These calculated values have been blurred a little, so none is exact

Formula  Space group  Case  Functional  Remark  Result
α-Al2O3  -  interstitial H atom directly beside Ti substituting for Al  approximate HSE06  -  binding energy (attraction positive) for Ti_Al(0) + H_i(+1) → Ti_Al–H_i(+1) 0.14 eV
monoclinic HfO2  P21/c  nearest-neighbour pair of a single La atom replacing Hf and a single Si atom replacing Hf  approximate HSE06  the host may rearrange around La_Hf–Si_Hf(+2); the host may rearrange around La_Hf(+1)  binding energy of the +2 complex 1.16 eV
InGaZnO4  P2/m  Al on Zn's site next to Mg on Zn's site, an ordered alloy  approximate HSE06  -  neutral complex dissociation energy 0.07 eV